Rough figures, taken from calculations and perturbed at random

3C-SiC (F-43m), diffusion of the Se_Si-Vac_Si complex, +1 charge state, unpaired electrons: 1 | approximate HSE06 | barrier to long-range migration in three dimensions: 6.54 eV
GeO2 (P3121), Ca migration by the interstitial mechanism, α-quartz, charge +2 | approximate r²SCAN | migration energy barrier along the [0 0 1] direction: 0.52 eV
zinc-blende BN (F-43m), molybdenum hopping between interstitial positions, +2 charge state | approximate HSE06 | barrier to long-range migration in three dimensions: 2.25 eV
zinc-blende AlAs (F-43m), nitrogen hopping between interstitial positions, -1 charge state | approximate r²SCAN | barrier to long-range migration in three dimensions: 1.59 eV
monoclinic ZrO2 (P21/c), copper hopping between interstitial positions, +1 charge state | approximate r²SCAN | migration barrier in the (1 0 0) plane: 1.55 eV
zinc-blende ZnTe (F-43m), diffusion of the Ni_Zn-Vac_Zn complex, -2 charge state, unpaired electrons: 2 | approximate r²SCAN | barrier to long-range migration in three dimensions: 1.45 eV
rock-salt MgO (Fm-3m), diffusion of the C_O-Vac_O complex, neutral, unpaired electrons: 2 | approximate r²SCAN (remark: If the spin changes on the way, to 0 unpaired electrons, the barrier in r2SCAN could be as low as 3.45 eV; If the spin changes on the way, to 0 unpaired electrons, the barrier in HSE06 could be as low as 3.22 eV) | barrier to long-range migration in three dimensions: 4.47 eV
AlN (P63mc), Mo migration by the interstitial mechanism, wurtzite, charge +2, unpaired electrons: 2 | approximate HSE06 | migration barrier in the (0 0 1) plane: 1.91 eV
Si2N2O (Cmc21), Pt migration by the interstitial mechanism, orthorhombic, charge 0 | approximate HSE06 | migration energy barrier along the [0 0 1] direction: 0.94 eV
wurtzite ZnO (P63mc), carbon hopping between interstitial positions, +2 charge state | approximate HSE06 | migration barrier in the (0 0 1) plane: 1.15 eV
rhombohedral YOF (R-3m), nickel hopping between interstitial positions, neutral | approximate r²SCAN | migration barrier in the (0 0 1) plane: 0.8 eV
diamond-cubic Si (Fd-3m), manganese hopping between interstitial positions, neutral, unpaired electrons: 3 | approximate r²SCAN (remark: The lowest form's or the saddle's largest moves, in the smaller cell and then in HSE06, add up to over 0.8 Å, so HSE06's value is less sure) | barrier to long-range migration in three dimensions: 1.1 eV
TiO2 (P42/mnm), Ar migration by the interstitial mechanism, rutile, charge 0 | approximate HSE06 (remark: In r2SCAN a form with the displaced host atom further from the guest, or the host further rearranged, lies up to 0.3 eV below the lowest compact form) | migration energy barrier along the [0 0 1] direction: 1.15 eV
garnet Y3Al5O12 (Ia-3d), bromine hopping between interstitial positions, +1 charge state | approximate r²SCAN | barrier to long-range migration in three dimensions: 0.59 eV
zircon-type ZrSiO4 (I41/amd), iron hopping between interstitial positions, +3 charge state, unpaired electrons: 5 | approximate r²SCAN | migration energy barrier along the [0 0 1] direction: 0.34 eV